Properties predicted by machine learning for real and hypothetical materials (not calculations):

monoclinic GeMgO$_{3}$ (001) (C2/c), from the bulk band edges by ML-HSE06 hybrid DFT -> IP 8.05 eV
Sr2ErCl7 (P21/c), (102) surface, from the bulk band edges by ML-HSE06 hybrid DFT (remark: 4f levels left out) -> IP 8.51 eV